Estimates, from a fitted model

For each compound: ML-estimated formation enthalpy [eV per atom]; ML-estimated thermal conductivity [W/mK]; ML-estimated characteristic Debye temperature [K]; ML-estimated bulk modulus [GPa]
CaH2F2O is -2.60, 2.8, 421, 44.5
Sb<sub>2</sub>CCl<sub>8</sub> is -0.60, 0.67, 150, 9.6
KH<sub>2</sub>ClO<sub>2</sub> is -1.06, 1.0, 239, 16.0
Sr<sub>3</sub>Ge<sub>2</sub>O<sub>7</sub> is -2.76, 2.7, 405, 89
LaP4 is -0.79, 2.9, 317, 52
lithium molybdenum oxide (Li<sub>2</sub>Mo<sub>3</sub>O<sub>10</sub>) is -2.09, 3.1, 336, 41.7
P<sub>2</sub>As is -0.04, 15, 274, 29.9
SrSN is -1.17, 2.2, 282, 47.3
SrInSiO<sub>4</sub>F is -3.01, 2.6, 436, 104
praseodymium sodium iodide (PrNaI<sub>4</sub>) is -1.59, 0.49, 121, 14.8
Se3S is -0.01, 1.4, 154, 13.8
Au0.4Ag0.6I is -0.18, 0.27, 91.3, 20.5
PHO<sub>2</sub> is -1.64, 4.0, 277, 14.1
HAu<sub>5</sub> is 0.14, 78, 150, 138
Ir3Pb is 0.12, 12, 207, 229
F4InNa is -2.87, 2.9, 352, 63
Mn<sub>2</sub>CdTe<sub>2</sub>Se is -0.60, 1.3, 172, 41.1
intermetallic Eu<sub>8</sub>In<sub>3</sub> is -0.44, 1.2, 148, 21.5
Ba<sub>2</sub>Mn<sub>2</sub>Si<sub>3</sub>Sb<sub>8</sub> is -0.41, 1.7, 192, 37.9
cerium arsenide (CeAs<sub>2</sub>) is -1.14, 2.2, 275, 73
Pnma AlCoO3 is -2.35, 11, 759, 242
MnV3Sb7 is -0.19, 2.8, 256, 85
C2 O<sub>6</sub>PrY<sub>3</sub> is -3.88, 4.5, 439, 143
Si<sub>1.49</sub>Mo<sub>1.51</sub> is -0.43, 24, 597, 224